# Estimates from a network trained on simulations for materials that may not exist

tetragonal LaMoTaP2 in I-4m2; ML-DFT (r2SCAN); R at λ = 633 nm: 48.4 %
V2Tc5Ge in Pbam; ML-DFT (r2SCAN); R at λ = 633 nm: 62.3 %
orthorhombic ScSi3 in Cmcm; ML-DFT (r2SCAN); R at λ = 633 nm: 59.5 %
rhombohedral Y8SiAs3Te4 in R-3m; ML-r2SCAN+rVV10; R at λ = 633 nm: 30.1 %
trigonal Sr5Mn3Pd4 in P-3; ML-DFT (r2SCAN); R at λ = 633 nm: 53.1 %
tetragonal ORu4 in I4/mmm; ML-DFT (r2SCAN); R at λ = 633 nm: 68.3 %
orthorhombic Ti4Al3ZnIn3GaAu4 in Pmmm; ML-DFT (r2SCAN); R at λ = 633 nm: 50.3 %
V5W4Mo in P4/mmm; ML-DFT (r2SCAN); R at λ = 633 nm: 57.5 %
rhombohedral IrSi64 in R-3m; ML-DFT (r2SCAN); R at λ = 633 nm: 35.8 %
monoclinic LaHfSiN in Cm; ML-DFT (r2SCAN); R at λ = 633 nm: 45.4 %
tetragonal Ti3Sb4 in I-42m; ML-r2SCAN+rVV10; R at λ = 633 nm: 47.5 %
trigonal Ag3Zn2Ga in P-3m1; ML-DFT (r2SCAN); R at λ = 633 nm: 73.0 %
tetragonal ZrP2 in I4/mcm; ML-DFT (r2SCAN); R at λ = 633 nm: 42.7 %
MgMn2Pd9 in P4/mmm; ML-DFT (r2SCAN); R at λ = 633 nm: 57.2 %
rhombohedral Ca2TbSe in R-3m; ML-r2SCAN+rVV10; R at λ = 633 nm: 50.0 %
orthorhombic Ti7AlPPtC3 in Cmcm; ML-DFT (r2SCAN); R at λ = 633 nm: 47.7 %
tetragonal Hf2InBRu2W in P4/mmm; ML-DFT (r2SCAN); R at λ = 633 nm: 49.6 %
tetragonal CsCuBi in P42/nmc; ML-r2SCAN+rVV10; R at λ = 633 nm: 26.5 %
tetragonal UFe8Au4 in I4/mmm; ML-DFT (r2SCAN); R at λ = 633 nm: 60.5 %
monoclinic Ag5GaAl6 in C2/m; ML-DFT (r2SCAN); R at λ = 633 nm: 75.7 %
tetragonal Hf2RuCa in P4/mmm; ML-DFT (r2SCAN); R at λ = 633 nm: 53.4 %
triclinic Hf8Cu3Ge12Ir in P-1; ML-DFT (r2SCAN); R at λ = 633 nm: 54.2 %
tetragonal YNb2Ru2 in I4/mmm; ML-DFT (r2SCAN); R at λ = 633 nm: 49.6 %
cubic BaNb4Sb12 in Im-3; ML-DFT (r2SCAN); R at λ = 633 nm: 51.9 %